Values estimated by a neural network for known or invented materials.

## YAu/AlGaN2(0001)
ML-r2SCAN results
energy per unit interface area: 0.50 J/m2